Surrogate-model predictions

A nearest-neighbor pair of a Se_O substitution and As substituting for Zr in zircon, ZrSiO4 was studied in estimated HSE06 (remark: shallow levels aren't counted), where its E_C − ε(-1/-3) equals 0.85 eV.
Within estimated HSE06 hybrid DFT, a pair made of interstitial vanadium and interstitial chlorine in MgO (remark: shallow levels aren't counted) is found to have a (2+/+) charge transition level below the CBM of 2.97 eV.
The Mn interstitial and the Mn interstitial side by side in monoclinic ZrO2 (space group P21/c) was studied in ML-HSE06 (remark: shallow levels aren't counted), where its ε(+6/+4) measured down from the conduction band edge equals 3.71 eV.
Within ML-predicted HSE06, interstitial F next to interstitial Si in silicon (remark: shallow levels aren't counted) is found to have a transition level below conduction band (+1/-1) of 0.18 eV.
Substitutional Mo on the Al site next to one Cl atom in place of a host O atom in α-Al2O3 (space group R-3c) was studied in ML-estimated HSE06 (remark: shallow levels aren't counted), where its CBM-referenced depth of ε(+4/+3) equals 6.86 eV.
The Be monovacancy as a nearest neighbour of Zr on the Be sublattice in bromellite (BeO) was studied in ML-estimated HSE06 (remark: shallow levels aren't counted), where its CBM-referenced depth of ε(+1/0) equals 8.16 eV.
Within estimated HSE06, interstitial Mn beside Fe at a Ga site in wurtzite GaN (remark: shallow levels aren't counted) is found to have a distance of the 0/-1 level below the conduction band of 0.24 eV.
The C-on-O substitution adjacent to the V_Si defect in alpha-quartz SiO2 (space group P3221) was studied in ML-HSE06 (remark: shallow levels aren't counted), where its E_C − ε(-2/-3) equals 0.96 eV.
Within ML-estimated HSE06, Ge on O's site next to Na on Ge's site in rutile GeO2 (remark: shallow levels aren't counted) is found to have a transition level below conduction band (+2/+1) of 1.66 eV.
Interstitial Fe next to interstitial Ni in 3C-SiC was studied in surrogate HSE06 (remark: shallow levels aren't counted), where its +1/0 level below the conduction band minimum equals 0.28 eV.
Within estimated HSE06, Sb at a Ti site next to a Cr atom at an interstitial site in anatase TiO2 (space group I41/amd) (remark: shallow levels aren't counted) is found to have a charge transition level (+3/+2) below the conduction band minimum of 1.02 eV.
Ba replacing an Al atom next to Hf on the Al site in zinc-blende AlAs (space group F-43m) was studied in estimated HSE06 (remark: shallow levels aren't counted), where its ε(+2/+1) measured down from the conduction band edge equals 1.88 eV.
Within ML-HSE06, Hf at a site normally held by In and the Na-on-Zn substitution side by side in crystalline InGaZnO4, with Ga and Zn ordered in rows (remark: shallow levels aren't counted) is found to have a +1/0 level below the conduction band minimum of 2.83 eV.
Within ML-estimated HSE06, Ta substituting for Ga paired with the Sc_Ga substitutional defect at nearest-neighbour distance in zinc-blende GaP (remark: shallow levels aren't counted) is found to have a ε(+2/+1) measured down from the conduction band edge of 1.42 eV.
Within estimated HSE06, As on O's site next to a vacancy of O in hafnon (HfSiO4) (remark: shallow levels aren't counted) is found to have a +7/+5 transition level relative to the CBM (downward) of 6.72 eV.
Al replacing a N atom paired with a W_Al substitution in wurtzite AlN was studied in surrogate HSE06 (remark: shallow levels aren't counted), where its transition level below conduction band (-2/-3) equals 0.16 eV.
Within surrogate HSE06, the Fe interstitial with the V_C defect as its nearest neighbour in diamond (remark: shallow levels aren't counted) is found to have a CBM-referenced depth of ε(+1/0) of 3.7 eV.
The Ag_Zn-C_i pair in zinc-blende ZnS (space group F-43m) was studied in ML-HSE06 (remark: shallow levels aren't counted), where its CBM-referenced depth of ε(0/-1) equals 1.72 eV.
Substitutional copper on the molybdenum sublattice paired with a phosphorus atom occupying a molybdenum site in 2H-MoS2 was studied in ML-HSE06 (remark: shallow levels aren't counted), where its distance of the -1/-2 level below the conduction band equals 0.8 eV.
Within ML-estimated HSE06, Cu on Zn's site next to Cu on Zn's site in wurtzite ZnO (remark: shallow levels aren't counted) is found to have a depth of the +1/0 level below the CBM of 2.3 eV.
Within estimated HSE06, the Nb_B substitutional defect immediately neighbouring the Ga_B substitutional defect in zinc-blende BAs (remark: shallow levels aren't counted) is found to have a +1/0 thermodynamic level below the CBM of 0.72 eV.
The Sn_Y-Ti_Y pair in bixbyite Y2O3 was studied in estimated HSE06 (remark: shallow levels aren't counted), where its transition level below conduction band (+2/+1) equals 2.05 eV.
Within estimated HSE06, a complex of Fe at a Hf site and an extra, interstitial O atom in monoclinic HfO2 (remark: shallow levels aren't counted) is found to have a E_C − ε(0/-1) of 4.24 eV.